Estimates, from a fitted model

For each compound: ML-estimated energy gap [electron volts]; ML-estimated Debye characteristic temperature [K]; ML-estimated compression modulus [GPa]; ML-estimated hardness [GPa]
NaP4PdI3O19 | 2.02 294 31.8 4.03
Na2Cd0.94Hg0.06Si2Se6 | 2.64 186 25.5 1.72
ScCr4CuS8 [F-43m] | 1.17 374 95 5.2
Ag2FeSnSe4 | 1.02 179 48.0 1.53
Pb2Bi2Te2Se3 | 0.26 162 43.6 0.52
AlFeS3 | 1.35 323 47.6 3.43
TeH16C6I2P2 [P-1] | 2.76 191 9.1 1.33
Tb0.7Y0.3S1.92 | 1.78 314 85 3.60
CsSrAs | 1.32 144 21.6 1.46
Cs2Na8Dy2GeS10 | 3.08 244 30.0 1.68
Mg0.6Zn0.4O | 5.32 690 160 8.2
Al0.1Ga0.9P | 2.28 443 86 8.6
Cu0.27Mn1.73O2 | 2.46 461 136 6.7
Ce2CuInS5 | 1.37 282 76 3.40
Sr2Ga2S4O15 | 6.48 393 54 4.27
Cs0.12Rb1.88SnAs2 | 1.18 153 18.0 1.47
TiZnN2 | 2.49 509 155 10.5
TeB10Pb2Ag4O21 | 2.98 341 72 6.0
Li2Ni0.3Mg0.7O2 | 3.87 767 105 5.2
Ba1.752Sr0.06H2.618Br | 3.09 228 28.9 1.90
Cu0.5Mn0.1Sn0.9Pb1.75S4 | 1.10 192 39.5 1.52
ZnSe0.06S0.94O4 | 6.22 446 70 3.93
Bi2S0.04Se2.96 [Pnma] | 0.80 161 35.4 1.05
CsTmCdSe3 | 2.53 162 25.1 1.51
InP0.7Sb0.3 | 0.82 261 62 3.93
Rb2SiCdS4 | 3.45 195 23.7 1.29
TiSO | 1.18 435 90 4.12
CsAg2TeSe6 | 1.57 146 20.9 1.31
Zn(RhO3)2 | 0.46 457 201 10.3
Mg3SbAs [Pmmn] | 0.88 289 45.7 1.44
RuS1.25Se0.7 | 1.20 473 173 15.0
Cs6Ho21Se34Br | 1.89 191 39.3 2.20